According to ML-r²SCAN on a learned potential's paths, oxygen vacancy migration in Zr3SnO8 (space group I-42m) (ion charge: -2, path: the easiest) has a migration barrier of 0.43 eV.